Surrogate-model predictions

surrogate hybrid DFT (HSE06) predicts that the Fe-Ni pair (Fe(Al)–Ni(Al)) in AlN (aluminum nitride) has a pairing energy for Fe(Al)^+ + Ni(Al)^0 -> (Fe(Al)–Ni(Al))^+ (positive if bound) of 0.16 eV.